Wherever a method is named below, the value is a machine-learned estimate of what it would give, not a calculation or measurement. Some random noise has been added.

ML-predicted r2SCAN segregation energy per atom (most stable interface position minus a position inside the semiconductor) for an interface between Sn and Si(111) containing one Pd atom in an interstitial position (remark: an idealized interface): -2.0 eV.
Question: For the CuGa2/Si(111) heterointerface hosting the Sn_Si substitutional defect (remark: an idealized interface), what is the segregation energy (best interface site versus semiconductor bulk, negative values favour pile-up) in ML-predicted r2SCAN? Answer: about -0.2 eV.
For the interface segregation energy (lowest-energy interface site minus semiconductor bulk site) for Sb occupying one Si site at the buried interface of Hf2Au-covered Si(110) (remark: an idealized interface), the ML-predicted r2SCAN value is about -1.2 eV.
Property: bulk-to-interface segregation energy; system: an extra Mo atom between lattice sites at an interface site in the Lu/Si(110) stack (remark: an idealized interface); ML-predicted r2SCAN value: -1.9 eV.
Result for Be occupying one Si site placed at the CoSi2 (fluorite type)-on-SiGe(001) interface (remark: an idealized interface), ML-predicted r2SCAN level, segregation energy per dopant atom: -0.7 eV.
Density functional theory with ML-predicted r2SCAN puts the interface segregation energy (lowest-energy interface site minus semiconductor bulk site) for interstitial O at the plane of contact between Cr (bcc) and SiGe(001) (remark: an idealized interface) at -1.2 eV.
Note that the ML-predicted r2SCAN segregation energy (minimum dopant energy over interface sites minus its energy within the semiconductor) for interstitial Zn located at the Si(001)/Ti3Sb (relaxed from COD 1531827) boundary (remark: an idealized interface) is -1.4 eV.
According to ML-predicted r2SCAN, the bulk-to-interface transfer energy (dopant energy at the best interface site minus that in the semiconductor) for the W interstitial at the amorphous Al0.6Si0.4O1.7/Si(001) interface (remark: an idealized interface; a learned potential made the glass) equals about -0.11 eV.
The interfacial dopant segregation energy obtained with ML-predicted r2SCAN for Mg on a host lattice site at an interface site in the YGa2/SiGe(001) stack (remark: an idealized interface) is about -1.6 eV.
Note that the ML-predicted r2SCAN segregation energy per atom (most stable interface position minus a position inside the semiconductor) for the Se_Si substitutional defect sitting between the amorphous Al2Mg2O5 film and the Si(001) surface (remark: an idealized interface; a learned potential made the glass) is -0.9 eV.
Within the ML-predicted r2SCAN approximation, the segregation energy (final minus initial energy as the dopant leaves the semiconductor interior for the best interface site) for the NiGe/Si(001) heterointerface hosting Ge on a host lattice site (remark: an idealized interface) takes the value 0.2 eV.
In this work, the segregation energy (minimum dopant energy over interface sites minus its energy within the semiconductor) for an interstitial Cl atom at the plane of contact between TaB2 and Si(110) (remark: an idealized interface) at the ML-predicted r2SCAN level is -0.8 eV.
Here the best-site segregation energy (interface minus semiconductor interior) for an interstitial F atom at the buried interface of Mo3Si-covered Ge(001) (remark: an idealized interface) is given by ML-predicted r2SCAN as about -1.62 eV.
Next is an extra Nb atom between lattice sites at the interface of Ge(001) with an overlayer of NiGe (MnP type) (remark: an idealized interface), where ML-predicted r2SCAN puts the interfacial segregation energy at -2.68 eV.
